intermetallic Zr6TaSn2 [#148] / ML-r2SCAN meta-GGA (remark: probably metallic, and in good metals electrons carry most of the heat) / minimum lattice thermal conductivity κ_min 0.629 W/(m·K)
Dy2ZnS4 (dysprosium zinc sulfide) [#62], V_Zn defect, at the allowed chemical potentials that minimize its formation energy / ML-r2SCAN with HSE06 band edges (remark: further charges may be stable) / energy of formation for net charge -1 with the electron chemical potential at the VBM 2.92 eV
intermetallic Mg6Zn7 [#166] / ML-r2SCAN meta-GGA / ħω_p,min 5.74 eV
intermetallic ScIrGaSn [#36] / ML-r2SCAN meta-GGA / imaginary part of the dielectric function at 633 nm 19.3
Pd2Ga/CdS(000-1) metal-semiconductor junction / ML-r2SCAN with HSE06 band edges (remark: this method failed a lab check) / Schottky barrier Φp 1.70 eV
Sc6Ni5Ru [Cmmm] / ML-r2SCAN meta-GGA / speed of sound (transverse waves) 2.94 km/s
CsAl5Ag3Bi3S2O12 [P-1], at 300 K / ML-r2SCAN meta-GGA / percentage contribution of four-phonon processes to the scattering of heat-carrying phonons 20.1
Tl2Sn2O3 (thallium tin oxide) [#199] / ML-r2SCAN meta-GGA / magnitude of the piezoelectric charge constant under hydrostatic pressure 0.22 pC/N
YCo4B (yttrium cobalt boride) [#191] / ML-r2SCAN meta-GGA / vibrational contribution to the free energy at 200 K 29.2 meV atom⁻¹
PrZnSbO [#129] / ML-HSEsol, of the electrons alone, at long wavelengths / optical anisotropy Δn 0.487
intermetallic Ba2Pt4Zn3Ga [#115] / ML-r2SCAN meta-GGA / speed of sound (transverse waves) 1.44 km/s
tetragonal CuAlS2(110) contacted by fcc Cu(100) / ML-r2SCAN+rVV10 with HSE06 band edges (remark: this method failed a lab check) / Schottky barrier Φp 1.55 eV